In place of calculations or measurements, all entries below give a machine-learned model's estimate of what the named method would yield. Some random noise has been added.

In this work, the relaxed work of adhesion for an overlayer of Pb(111) on AlF3(01-12) with an amount of N equivalent to 0.78 ML at the buried interface (remark: not checked against measurements) at the ML-estimated DFT-r2SCAN level is 0.17 J m⁻².
The ML-estimated DFT-HSE06 functional places the binding energy (positive if they attract) (between neutral defects) for an Al substitutional next to a Cl substitutional in α-Ge at about 1.3 eV.
What does ML-estimated DFT-HSE06 give for the binding energy of the complex (neutral defects, > 0 is attractive) of the manganese-beryllium pair (Mn_{i}–Be_{Ge}) in diamond-cubic germanium? about 2.1 eV.
According to ML-estimated DFT-r2SCAN, the dopant segregation energy for an interstitial Au atom at the interface between Pt and Ge(100) (remark: an idealized interface) equals -2.4 eV.
ML-estimated DFT-HSE06 pairing energy (> 0 is attractive) for neutral defects for the Bi_O–Ru_Sc pair in cubic O₃Sc₂: 2.4 eV.
System: a single Ru interstitial at the Si(111) face beneath a layer of Sn (remark: an idealized interface); functional: ML-estimated DFT-r2SCAN; segregation energy (minimum dopant energy over interface sites minus its energy within the semiconductor): about -1.29 eV.
With ML-estimated DFT-HSE06, the association energy for neutral pair from neutral constituents (isolated defects minus complex) for an arsenic dopant on an oxygen site neighboring a bismuth dopant on an oxygen site in tetragonal germanium(IV) oxide is 1.0 eV.
The ML-estimated DFT-HSE06 number for the binding energy (positive if they attract) (between neutral defects) of a complex of interstitial molybdenum and a substitutional hydrogen atom in Si-I is 2.8 eV.
With exchange and correlation described by ML-estimated DFT-r2SCAN, the solute segregation energy (energy with the dopant at its preferred interface site less that with it in the semiconductor) for the Bi_Si substitutional defect at the Zr0.7La0.3O1.85/Si(100) interface (remark: an idealized interface; a learned potential made the glass) is -0.2 eV.
The ML-estimated r2SCAN+rVV10 result for the relaxed film-substrate work of separation of Si-terminated CoSi(111) covered first with an amount of H equivalent to 1 ML and then with Na(110) (remark: this method has passed no lab check, and failed one on pairs that react) is about 1.51 J m⁻².
The entry for a vacancy of O next to Na on Ge's site in alpha-quartz GeO2 (P3121) records the ML-estimated DFT-HSE06 binding energy Eb (isolated defects minus complex) for neutral defects as 4.61 eV.
Within the ML-estimated DFT-r2SCAN approximation, the interface segregation energy for an interface between Al2O3 and Si(100) containing one Se atom in place of a host Si atom (remark: an idealized interface; a learned potential made the glass) takes the value -2.87 eV.
[ML-estimated DFT-HSE06] The pair binding energy for neutral pair from neutral constituents (energy cost of separating the pair) for interstitial H next to interstitial Mn in 4H-SiC (P63mc) is about 1.5 eV.
